Learned estimates of DFT results (not calculations):

Compound	Symmetry	Case	Theory	Surface energy [J/m2]
(01-12)-oriented BaPtO2 surface	P3121	-	ML-r2SCAN+rVV10	1.07
(100)-oriented ScNi3 surface	P-4m2	-	ML-DFT (r2SCAN)	2.12
CsB3O5	P212121	(011) surface	ML-DFT (r2SCAN)	0.48
Ti4MnN2	Cmcm	(001) surface	ML-DFT (r2SCAN)	2.30
Mg3SiPN5	P63mc	(10-10) surface	ML-r2SCAN+rVV10	1.84
(301)-oriented CsTi3O6 surface	C2/m	-	ML-DFT (r2SCAN)	0.56
(100)-oriented NdDyB8 surface	Cmmm	-	ML-DFT (r2SCAN)	2.45
(100)-oriented Ba12As5N2 surface	C2/m	-	ML-DFT (r2SCAN)	0.33
(100)-oriented Fe3Ag surface	Pm-3n	-	ML-DFT (r2SCAN)	1.67
(10-10)-oriented PdFeB surface	P-62m	-	ML-DFT (r2SCAN)	1.93
(210)-oriented YW2Si2C surface	P4/mmm	-	ML-DFT (r2SCAN)	1.89
(110)-oriented K2SeCl2O10 surface	C2/c	-	ML-DFT (r2SCAN)	0.13
CsBa3PbBi	Pmc21	(120) surface	ML-r2SCAN+rVV10	0.45
(310)-oriented Cr2TcSe4 surface	C2/m	-	ML-DFT (r2SCAN)	0.55
(10-14)-oriented Y17SnB36 surface	R-3m	-	ML-DFT (r2SCAN)	2.15
(310)-oriented Mo3CAs2 surface	Immm	-	ML-DFT (r2SCAN)	1.19